Predictions of a model fitted to DFT for real and hypothetical materials (not calculations).

[ML-r2SCAN, quasi-harmonic to first order] Sc2Ir2GeSi (Pmc21): direction-averaged linear expansion coefficient α_L(300 K) computed with the r2SCAN functional = 8.7 ×10⁻⁶ K⁻¹
[ML-r2SCAN, quasi-harmonic to first order] Ba4Zn3Ge (Pmm2): direction-averaged linear expansion coefficient α_L(300 K) computed with the r2SCAN functional = 18.9 ×10⁻⁶ K⁻¹
[ML-r2SCAN, quasi-harmonic to first order] TiGeO4 (I41/amd): direction-averaged linear expansion coefficient α_L(300 K) computed with the r2SCAN functional = 5.7 ×10⁻⁶ K⁻¹
[ML-r2SCAN, quasi-harmonic to first order] AgZnRhF6 (P-31c): direction-averaged linear expansion coefficient α_L(300 K) computed with the r2SCAN functional = 14.7 ×10⁻⁶ K⁻¹